Machine-learning estimates, not calculations

Ag(111) [Fm-3m] deposited on Mg(10-11) [P63/mmc]
functional: surrogate r²SCAN+rVV10
ideal work of separation: 1.9 J/m2

Pd7Se2(100) [P21/c] deposited on LaRu2(111) [Fd-3m]
functional: surrogate r²SCAN+rVV10
ideal work of separation: 3.47 J/m2

W(111) [Im-3m] deposited on Ir(100) [Fm-3m]
functional: surrogate r²SCAN+rVV10
ideal work of separation: 5.97 J/m2

ZnS(110) [F-43m] deposited on RbNdSe2(10-14) [R-3m]
functional: surrogate r²SCAN+rVV10
ideal work of separation: 0.36 J/m2

CaTiO3(100) [Pnma] deposited on Bi2GeTe4(0001) [R-3m]
functional: surrogate r²SCAN+rVV10
ideal work of separation: 0.28 J/m2

Si2CN4(100) [Aea2] deposited on Mg2Sn(110) [Fm-3m]
functional: surrogate r²SCAN+rVV10
ideal work of separation: 1.26 J/m2

Li3Sb(111) [Fm-3m] deposited on CaZn2P2(0001) [P-3m1]
functional: surrogate r²SCAN+rVV10
ideal work of separation: 0.95 J/m2

GaF3(10-14) [R-3c] deposited on Ag2BaSnSe4(001) [I222]
functional: surrogate r²SCAN+rVV10
ideal work of separation: 0.96 J/m2

NiTe2(0001) [P-3m1] deposited on Ti4O5(101) [I4/m]
functional: surrogate r²SCAN+rVV10
ideal work of separation: 2.34 J/m2

BiAlO3(11-20) [R3c] deposited on HfPdSn(110) [F-43m]
functional: surrogate r²SCAN+rVV10
ideal work of separation: 2.41 J/m2

P63/mmc Dy(0001) on P42/nmc ZrO2(101)
functional: surrogate r²SCAN+rVV10
remark: this method failed a lab check: work of separation
ideal work of separation: 2.2 J/m2

Fd-3m YNi2(111) on R-3c NaNO3(0001)
functional: surrogate r²SCAN+rVV10
remark: this method failed a lab check: work of separation
ideal work of separation: 4.13 J/m2

Pnma PdGe(011) on P6/mmm HfB2(0001)
functional: surrogate r²SCAN+rVV10
ideal work of separation: 3.75 J/m2

CaIr2P2(10-10) [P3221] deposited on RbNdO2(0001) [R-3m]
functional: surrogate r²SCAN+rVV10
ideal work of separation: 0.72 J/m2

Pmmn TaNi3(010) on R-3m Tl2O(0001)
functional: surrogate r²SCAN+rVV10
remark: this method failed a lab check: work of separation
ideal work of separation: 1.79 J/m2

Pm-3m ScAl3(110) on Fm-3m DyH2(110)
functional: surrogate r²SCAN+rVV10
ideal work of separation: 1.55 J/m2